Machine-learned estimates follow: all values approximate what the named method would give, and none is a calculation or measurement. Some random noise has been added.

Density functional theory with ML-estimated r2SCAN puts the dopant segregation energy (positive if the dopant prefers the semiconductor interior to every interface site) for the S interstitial at the interface of Y5Ge3 on Ge(111) (remark: an idealized interface) at -5.7 eV.
Question: For substitutional Sb at the interface of Si(001) with an overlayer of BaSi6 (relaxed from COD 8103027) (remark: an idealized interface), what is the bulk-to-interface segregation energy in ML-estimated r2SCAN? Answer: -1.7 eV.
In the ML-estimated r2SCAN description of the Cl_i defect sitting between the TiCu2Al film and the Si(110) surface (remark: an idealized interface), the segregation energy (final minus initial energy as the dopant leaves the semiconductor interior for the best interface site) is -2.38 eV.
The energy of segregation (dopant at the optimal interface site minus dopant in the semiconductor) for interstitial Au at the buried interface of ZrSi2-covered Ge(110) (remark: an idealized interface), according to ML-estimated r2SCAN, is -2.4 eV.
Entry for substitutional Ge on the Si site located at the Si(110)/FeCo2Si (Heusler type) boundary (remark: an idealized interface): ML-estimated r2SCAN energy of segregation (dopant at the optimal interface site minus dopant in the semiconductor) = about 0.2 eV.
For P at a site normally held by Si at the interface that SiGe(001) forms with Sb (arsenic type) (remark: an idealized interface), the segregation energy (energy change on moving the dopant from inside the semiconductor to its most stable interface site) expected from ML-estimated r2SCAN is -0.58 eV.
Method: ML-estimated r2SCAN; property: segregation energy per atom (most stable interface position minus a position inside the semiconductor); structure: one N atom in place of a host Si atom at the plane of contact between HfGe and Si(111) (remark: an idealized interface); value: -3.56 eV.
The entry for the Zr interstitial where AuZn meets Ge(001) (remark: an idealized interface) records the ML-estimated r2SCAN dopant segregation energy as -2.4 eV.
The ML-estimated r2SCAN data give the segregation energy (minimum dopant energy over interface sites minus its energy within the semiconductor) for an extra Nb atom between lattice sites at the junction of HfOs (relaxed from COD 1523505) and Si(110) (remark: an idealized interface) as -2.19 eV.
With ML-estimated r2SCAN, the interface segregation energy for substitutional N on the Si site at the Si(110) face beneath a layer of VGe2 (remark: an idealized interface) is about -2.1 eV.
Going by ML-estimated r2SCAN, the interfacial segregation energy (energy at the preferred interface site, taking the semiconductor interior as zero) for Ti at an interstitial site at the junction of Ta2Si and Si(001) (remark: an idealized interface) should be about -1.89 eV.
The ML-estimated r2SCAN interfacial segregation energy for one O atom in an interstitial position at the interface between CoSi2 and Si(111) (remark: an idealized interface) is -0.22 eV.
With ML-estimated r2SCAN, the segregation energy (best interface site versus semiconductor bulk, negative values favour pile-up) for the Ni_i defect at the Si(110) face beneath a layer of Er3Si5 (remark: an idealized interface) is -2.34 eV.
With exchange and correlation described by ML-estimated r2SCAN, the bulk-to-interface transfer energy (dopant energy at the best interface site minus that in the semiconductor) for the O interstitial located at the Si(001)/amorphous Al0.6Si0.4O1.7 boundary (remark: an idealized interface; a learned potential made the glass) is about -1.0 eV.
[ML-estimated r2SCAN] The minimum segregation energy (interface minus semiconductor interior, at the most favourable site) for one Li atom in an interstitial position at an interface site in the Lu (hcp)/Si(001) stack (remark: an idealized interface) is -0.8 eV.
